The following values are all machine-learning estimates of the named functional's results, rather than calculations or measurements. Some random noise has been added.

For a system consisting of an interface between YIr and Si(001) containing an extra Ni atom between lattice sites (remark: an idealized interface), the ML-estimated r²SCAN segregation energy per atom (most stable interface position minus a position inside the semiconductor) is about -1.9 eV.
Evaluating the pair binding energy (isolated defects minus complex) for neutral defects for the O vacancy next to a substitutional C impurity at the Mg site in MgO with ML-estimated HSE06 gives 1.8 eV.
Going by ML-estimated HSE06, the binding energy (positive if they attract) (between neutral defects) for F on the Ge site paired with Na on the Si site in zinc-blende Si₀.₅Ge₀.₅ (ordered alloy) should be 3.43 eV.
For a system consisting of the MgPd/Si(111) interface with interstitial Ag (remark: an idealized interface), the ML-estimated r²SCAN bulk-to-interface transfer energy (dopant energy at the best interface site minus that in the semiconductor) is -1.8 eV.
For a nearest-neighbor Na_i–Ni_i pair in α-germanium, ML-estimated HSE06 gives the association energy (> 0 is attractive) for neutral pair from neutral constituents as 0.9 eV.
